Learned estimates of DFT results for materials that may not exist (not calculations):

Compound & Symmetry & System & Method & Remark & Result \\
\hline
amorphous Se-S-Ge-Ga (18 at.% S, 14 at.% Ge and 7 at.% Ga, balance Se) & - & - & ML-r2SCAN+D3 & a learned potential made the glass & energy of formation per atom -0.1 eV/atom \\
Ca3AlP3 & Cmce & at 300 K & ML-r2SCAN & - & lattice thermal conductivity κ$_{pure}$ of isotopically pure material 2.9 W/mK \\
Cs$_2$Tl$_2$VIn$_2$PbBr$_{12}$ & Cm, #8 & - & ML-r2SCAN+U and HSE06 & - & electronic dielectric constant 3.9 \\
CsYCu$_2$OI$_4$ & Pmma, #51 & - & ML-DD-r2SCANH with spin-orbit coupling & - & estimated bandgap 4.0 eV \\
lithium strontium rhenium nitride LiSr$_2$ReN$_4$ & P2$_1$/m, #11 & - & ML-r2SCAN & without LO-TO splitting & highest-frequency Γ mode without LO–TO splitting 965 cm-1 \\
SiS & Pmna, #53 & neutral vacant S site, S-rich & ML-r2SCAN & - & ΔE$_f$ 2.6 eV \\
ScFe$_2$B$_2$C(001) surface & I4/mmm, #139 & - & ML-r2SCAN & - & work function Φ 3.8 eV \\
MgGeN2 & Pna21 & Ni on Mg's site & ML-HSE06 & further charges may be stable & (1+/0) thermodynamic transition level above the valence band edge 0.8 eV \\
bismuth scandium tantalum oxide BiSc$_{15}$Ta$_{16}$O$_{64}$ & C2, #5 & (20-1) slab & ML-r2SCAN+rVV10 & - & γ$_{surf}$ 1.4 J/m^2 \\
ordered SnSe$_{0.75}$S$_{0.25}$ & Pm, #6 & - & ML-r2SCAN+rVV10 & - & lattice contribution to the thermal conductivity at room temperature (directional average, single isotope per element, r2SCAN + BTE) 1.7 W/mK \\
intermetallic ZrW & Fm-3m, #225 & - & ML-r2SCAN & - & electrical resistivity at 300 K 21 μΩ cm \\
TaCl$_2$ homobilayer & - & - & ML-r2SCAN+rVV10 & this method failed a lab check & reversible work of separation per unit interface area 0.24 J/m^2 \\